These calculated values have been blurred a little, so none is exact

approximate hybrid DFT (HSE06) gives a Sn_Hf-Sn_Hf pair in monoclinic HfO2 (remark: some electrons of Sn_Hf–Sn_Hf(-4) may be the host's own; the host may rearrange around Sn_Hf–Sn_Hf(-4)) a transition level above valence band (-2/-4) of 4.73 eV.